Neural-network predictions (not first-principles results).

We ran ML-r2SCAN+rVV10 on Sr3ZnSe4 [#31] and found that its S-wave velocity VS is 1.98 km s⁻¹.

We ran ML-r2SCAN+U on HfMo2O5 [#63] and found that its ρ is 6.91 g/cm3.

We ran ML-DFT-r2SCAN on SnTiO4 [#217] and found that its maximum g33 over all directions is 59 mV m/N.

We ran ML-DFT-r2SCAN on Ba3MgTi2O8 [#164] and found that its bulk modulus divided by modulus of rigidity is 1.93.

We ran ML-DFT-HSE06 on Rb10Y3Ag6Sn6Au [#107] and found that its estimated lowest direct bandgap including spin-orbit interaction is 0.92 eV.

When Hf6Rh7Ag16 [Fm-3m] is calculated with ML-DFT-r2SCAN, the Fermi-level density of states is 0.451 per eV per atom.

We ran ML-r2SCAN shifted to the HSE06 gap on Cs2WN3 [#2] and found that its direct absorption onset at α = 10 μm⁻¹ is 2.63 eV.

We ran ML-DFT-r2SCAN on Li4Sn4(C2O4)3F6 [#2] and found that its Young modulus is 32.5 GPa.

When Pb(SZrO)Cl [#62] is calculated with ML-DFT-r2SCAN, the energy spacing of the two uppermost valence bands is 0.006 eV.

We ran ML-r2SCAN+rVV10 on Rb3BSb2 [C2/c] (at 300 K) and found that its frequency at 90% cumulative lattice thermal conductivity is 60.4 1/cm.

When Cd2Si2AsP3 [P2/c] is calculated with ML-GW (G0W0 from r2SCAN), the estimated lowest direct bandgap including spin-orbit interaction is 1.90 eV.

We ran ML-r2SCAN+rVV10 on MgBe3Te4 [Pm] and found that its elastic stiffness constant C44 is 28.5 GPa.